Surrogate-model predictions

At the ML-predicted HSE06 level, a vacancy–F defect pair (Va_Zr–F_i) in ordered Hf0.5Zr0.5O2 (space group #7) (alloy with ordered site occupancy) (remark: shallow levels aren't counted) shows a transition level below conduction band (0/-1) of 4.51 eV.
According to ML-estimated HSE06, an Ag–C defect pair (Ag_Ge–C_Ge) in diamond-cubic germanium has a binding energy (positive if they attract) (between neutral defects) of 0.6 eV.
According to ML-HSE06, a Ca–Cu defect pair (Ca_Ga–Cu_i) in wurtzite gallium nitride has a binding energy (positive if they attract) (Ca_Ga(-1) + Cu_i(+2) → Ca_Ga–Cu_i(+1)) of 1.43 eV.
According to estimated HSE06, a Mg–vacancy defect pair (Mg_Si–Va_Si) in α-quartz silica (remark: shallow levels aren't counted) has a transition level below conduction band (-1/-2) of 4.08 eV.
At the ML-predicted HSE06 level, Na migration by the vacancy mechanism in AlN (space group P63mc) (wurtzite, on Al's site, paired with a vacancy of Al, charge -5) shows a migration barrier of 2.56 eV.
At the ML-HSE06 level, a Mg–H defect pair (Mg_Ge–H_i) in rutile germanium dioxide (space group #136) (remark: shallow levels aren't counted) shows a transition level above valence band (0/-1) of 0.84 eV.
According to ML-predicted HSE06, a N–vacancy defect pair (N_B–Va_B) in hexagonal boron nitride has a binding energy (positive if they attract) (N_B(0) + v_B(-3) → N_B–v_B(-3)) of 0.94 eV.
According to ML-HSE06, an Al–Mg defect pair (Al_C–Mg_Si) in 4H-silicon carbide has a binding energy (positive if they attract) (Al_C(+1) + Mg_Si(0) → Al_C–Mg_Si(+1)) of 2.41 eV.
At the surrogate HSE06 level, an O–S defect pair (O_Si–S_Si) in c-silicon shows a binding energy (positive if they attract) (Fermi level at mid-gap) of 2.69 eV.
At the ML-HSE06 level, a Br–Te defect pair (Br_O–Te_O) in sapphire (alumina) (remark: shallow levels aren't counted) shows a transition level above valence band (+2/+1) of 1.88 eV.
At the estimated HSE06 level, a Zr–Be defect pair (Zr_La–Be_i) in hexagonal lanthanum oxide shows a binding energy (positive if they attract) (Fermi level at the conduction band's bottom) of 0.4 eV.
According to ML-estimated HSE06, a Nb–Ta defect pair (Nb_Zr–Ta_Zr) in baddeleyite (zirconia) (remark: shallow levels aren't counted) has a transition level above valence band (+1/0) of 4.23 eV.
At the ML-predicted r²SCAN level, interstitial Te (Te_i) diffusion in GaAs (gallium arsenide) (space group #216) (zinc-blende, charge state +2) shows a migration barrier of 1.26 eV.
According to estimated HSE06, a Li–Sr defect pair (Li_Ga–Sr_Ga) in beta-gallium oxide (space group #12) has a binding energy (positive if they attract) (Li_Ga(+1) + Sr_Ga(0) → Li_Ga–Sr_Ga(+1)) of 1.88 eV.
At the ML-estimated HSE06 level, a B–Ge defect pair (B_Be–Ge_Be) in wurtzite beryllium oxide shows a binding energy (positive if they attract) (B_Be(+1) + Ge_Be(+2) → B_Be–Ge_Be(+3)) of -1.32 eV.
At the surrogate HSE06 level, a Cl–N defect pair (Cl_i–N_i) in anatase (titanium dioxide) shows a binding energy (positive if they attract) (Cl_i(+1) + N_i(+1) → Cl_i–N_i(+2)) of 0.39 eV.
At the surrogate HSE06 level, a Cl–Mg defect pair (Cl_Sb–Mg_Ga) in zinc-blende gallium antimonide shows a binding energy (positive if they attract) (Cl_Sb(+1) + Mg_Ga(-1) → Cl_Sb–Mg_Ga(0)) of 0.96 eV.
At the surrogate r²SCAN level, diffusion of Hf-site Be via Hf vacancies in HfO2 (hafnium oxide) (space group #29) (polar orthorhombic, charge state -6) shows a migration barrier of 1.93 eV.
According to estimated HSE06, Si on Zn's site next to interstitial Co in ZnTe (space group F-43m) has a binding energy (positive if they attract) (Si_Zn(0) + Co_i(+1) → Si_Zn–Co_i(+1)) of 0.56 eV.
According to ML-predicted HSE06, a C–Sc defect pair (C_O–Sc_Ce) in ceria (CeO2) (space group #225) (remark: shallow levels aren't counted) has a transition level above valence band (+5/+3) of 1.99 eV.
According to estimated r²SCAN, diffusion of In-site Re via In vacancies in In2O3 (indium oxide) (space group #206) (bixbyite, charge state -3) has a migration barrier of 2.69 eV.
According to ML-predicted r²SCAN, Au migration by the interstitial mechanism in Si2N2O (space group Cmc21) (orthorhombic, charge 0) has a migration barrier of 0.51 eV.
At the surrogate HSE06 level, a complex of a F interstitial defect and a vanadium interstitial defect in cubic diamond (carbon) shows a binding energy (positive if they attract) (Fermi level at the valence band's top) of 3.03 eV.
According to surrogate HSE06, a Se–Sn defect pair (Se_O–Sn_Y) in cubic yttrium oxide (space group #206) (remark: shallow levels aren't counted) has a transition level above valence band (+3/+1) of 0.99 eV.